compound, theory, interfacial energy σ [J m-2]
CrB2 on SiGe(110), ML-DFT-r2SCAN, 1.4
ScIn₃ contact on GaSb(001), ML-DFT-r2SCAN, 0.3
W₂B contact on CdZnTe₂(001), ML-DFT-r2SCAN, 2.1
Hf₃Rh₅ contact on AlGaN₂(101̄0), ML-DFT-r2SCAN, 1.2